Q: What does ML-r²SCAN with HSE06 band edges give for an YIn contact on CdTe (110) (remark: this method failed a lab check)?
A: The electron barrier is -0.2 eV.

Q: What does ML-r²SCAN with HSE06 band edges give for a MoB contact on AlGaN2 (0001) (remark: this method failed a lab check)?
A: The electron barrier is 2.2 eV.

Task: estimate the ML-r²SCAN with HSE06 band edges result for a ScCu contact on Si (110), with segregated C (remark: this method failed a lab check).
Answer: electron barrier 0.3 eV

Task: estimate the ML-r²SCAN with HSE06 band edges result for ScNi2 on diamond(110) (remark: this method failed a lab check).
Answer: electron barrier 4.2 eV

Q: What does ML-r²SCAN with HSE06 band edges give for a NiGa contact on ZnO (10-10) (remark: this method failed a lab check)?
A: The electron barrier is 0.0 eV.

Q: What does ML-r²SCAN with HSE06 band edges give for LaPt2 on InAlP2(001) (remark: this method failed a lab check)?
A: The electron barrier is 0.9 eV.

Task: estimate the ML-r²SCAN with HSE06 band edges result for LaPt5 on Ga2AsSb(001) (remark: this method failed a lab check).
Answer: electron barrier 0.2 eV

Task: estimate the ML-r²SCAN with HSE06 band edges result for ScAu on BAs(001) (remark: this method failed a lab check).
Answer: electron barrier 1.0 eV

Q: What does ML-r²SCAN with HSE06 band edges give for a Li contact on AlGaN2 (10-10) (remark: this method failed a lab check)?
A: The electron barrier is 1.9 eV.

Task: estimate the ML-r²SCAN with HSE06 band edges result for a Fe3Sn contact on 6H-SiC (0001) (remark: this method failed a lab check).
Answer: electron barrier 0.9 eV

Q: What does ML-r²SCAN with HSE06 band edges give for AuCu3 on ZnS(001) (remark: this method failed a lab check)?
A: The electron barrier is 1.5 eV.

Task: estimate the ML-r²SCAN with HSE06 band edges result for GdSi2 on GaAs(001) (remark: this method failed a lab check; 4f levels left out).
Answer: electron barrier 0.5 eV

Q: What does ML-r²SCAN with HSE06 band edges give for a ScNiGa2 contact on GaN (0001) (remark: this method failed a lab check)?
A: The electron barrier is 0.9 eV.

Q: What does ML-r²SCAN with HSE06 band edges give for a Ta3Sb contact on Ge (110) (remark: this method failed a lab check)?
A: The electron barrier is 0.6 eV.

Q: What does ML-r²SCAN with HSE06 band edges give for TiAl2 on c-BN(110) (remark: this method failed a lab check)?
A: The electron barrier is 3.0 eV.

Task: estimate the ML-r²SCAN with HSE06 band edges result for a PtSn contact on ZnO (10-10) (remark: this method failed a lab check).
Answer: electron barrier 0.1 eV

Task: estimate the ML-r²SCAN with HSE06 band edges result for a Ni2In3 contact on F-terminated diamond (001) (remark: this method failed a lab check).
Answer: electron barrier 1.2 eV

Task: estimate the ML-r²SCAN with HSE06 band edges result for a Pd2Ge contact on 4H-SiC (0001) (remark: this method failed a lab check).
Answer: electron barrier 1.5 eV

Q: What does ML-r²SCAN with HSE06 band edges give for a ScB2 contact on ZnS (110) (remark: this method failed a lab check)?
A: The electron barrier is 1.3 eV.

Q: What does ML-r²SCAN with HSE06 band edges give for RhBi on GaN(10-10) (remark: this method failed a lab check)?
A: The electron barrier is 1.4 eV.

Q: What does ML-r²SCAN with HSE06 band edges give for a Cr3Ga contact on β-Ga2O3 (-201) (remark: this method failed a lab check)?
A: The electron barrier is 0.4 eV.

Task: estimate the ML-r²SCAN with HSE06 band edges result for a Hf5Ga3 contact on CdTe (001) (remark: this method failed a lab check).
Answer: electron barrier 0.4 eV

Q: What does ML-r²SCAN with HSE06 band edges give for a NiSi contact on SiGe (001) (remark: this method failed a lab check)?
A: The electron barrier is 0.7 eV.

Task: estimate the ML-r²SCAN with HSE06 band edges result for ScH2 on Si(001), with segregated Bi (remark: this method failed a lab check).
Answer: electron barrier 0.1 eV